{"compound": "K5Rb3Br8 (potassium rubidium bromide)", "space_group": "R-3m", "method": "ML-DFT (r2SCAN)", "r2SCAN gap without the coupling [eV]": 5.14}
{"compound": "Pt2Mo5Tl2NbTi2", "space_group": "R-3m", "method": "ML-DFT (r2SCAN)", "elastic constant (C11) [GPa]": 291}
{"compound": "BiGd6As2Se3", "space_group": "C2/m", "method": "ML-DFT (r2SCAN)", "daylight through a 10 nm film [%]": 59.8}
{"compound": "Rb4Ga2S5 (rubidium gallium sulfide)", "space_group": "Pna2_1", "method": "ML-r2SCAN+rVV10", "predicted gap slope with log volume [eV]": -2.98}